Approximate values from a learned model for real and hypothetical materials

formula, symmetry, system, theory, result
SnZrO3, R-3, at 300 K, ML-r2SCAN+rVV10, isotopically pure κph 10.2 W/mK
CsNiBr3, P63/mmc, at 300 K, ML-r2SCAN+U+rVV10, isotopically pure κph 1.22 W/mK
ScY3Ba2Te4S4, C2/c, -, ML-r2SCAN meta-GGA, "average LTC at 300 K excluding isotope scattering, from r2SCAN Boltzmann transport calculations 1.71 W/mK"
AgGaIn3Te5As3S3, P-1, -, ML-r2SCAN+rVV10, "average LTC at 300 K excluding isotope scattering, from r2SCAN Boltzmann transport calculations 0.88 W/mK"
B3AsSe2, P-3m1, at 300 K, ML-r2SCAN meta-GGA, isotopically pure κph 113 W/mK
W2MnO8, P-3, at 300 K, ML-r2SCAN+U+rVV10, isotopically pure κph 7.9 W/mK
PdDy2MgO5, P4/mbm, at 300 K, ML-r2SCAN meta-GGA, isotopically pure κph 4.9 W/mK
Li5AgSe3, P3121, temperature: 300, ML-r2SCAN meta-GGA, "average LTC at 300 K excluding isotope scattering, from r2SCAN Boltzmann transport calculations 1.08 W/mK"
LiBS2O8, P2/c, at 300 K, ML-r2SCAN meta-GGA, isotopically pure κph 2.08 W/mK
Ca2SiS4, Fddd, -, ML-r2SCAN meta-GGA, "average LTC at 300 K excluding isotope scattering, from r2SCAN Boltzmann transport calculations 2.99 W/mK"
ZrLi2K2Se4, Cm, at 300 K, ML-r2SCAN+rVV10, isotopically pure κph 1.11 W/mK
CaO2, Pa-3, at 300 K, ML-r2SCAN meta-GGA, isotopically pure κph 10.9 W/mK
CaCrTi(VO4)3, Cc, at 300 K, ML-r2SCAN+U, isotopically pure κph 2.09 W/mK
Al(IO3)3, P63, at 300 K, ML-r2SCAN meta-GGA, isotopically pure κph 2.29 W/mK
ZnMgLi5As3, P3m1, -, ML-r2SCAN meta-GGA, "average LTC at 300 K excluding isotope scattering, from r2SCAN Boltzmann transport calculations 2.21 W/mK"
Sn2NiCuFe2Zn2Te8, Cm, temperature: 300, ML-r2SCAN+rVV10, "average LTC at 300 K excluding isotope scattering, from r2SCAN Boltzmann transport calculations 2.72 W/mK"
SmY2ScO6, I41/a, at 300 K, ML-r2SCAN meta-GGA, isotopically pure κph 2.54 W/mK
NbRbO3, P31c, at 300 K, ML-r2SCAN meta-GGA, isotopically pure κph 2.65 W/mK
CaGe2O5, Pbam, temperature: 300, ML-r2SCAN+rVV10, "average LTC at 300 K excluding isotope scattering, from r2SCAN Boltzmann transport calculations 11.6 W/mK"
GaY3S6, Cmc21, temperature: 300, ML-r2SCAN meta-GGA, "average LTC at 300 K excluding isotope scattering, from r2SCAN Boltzmann transport calculations 3.5 W/mK"
Al4Fe2O9, P-3c1, temperature: 300, ML-r2SCAN meta-GGA, "average LTC at 300 K excluding isotope scattering, from r2SCAN Boltzmann transport calculations 14.6 W/mK"
Bi3CdLi6K4As, P-1, -, ML-r2SCAN+rVV10, "average LTC at 300 K excluding isotope scattering, from r2SCAN Boltzmann transport calculations 0.84 W/mK"
CdAs2, I4122, temperature: 300, ML-r2SCAN+rVV10, "average LTC at 300 K excluding isotope scattering, from r2SCAN Boltzmann transport calculations 3.6 W/mK"
Al2GaInO6, C2/c, at 300 K, ML-r2SCAN meta-GGA, isotopically pure κph 6.7 W/mK